Q: What does ML-r2SCAN give for Lu14HfCu2Te7O17 (P-4m2)?
A: The hole effective mass mp* is 0.62 mₑ.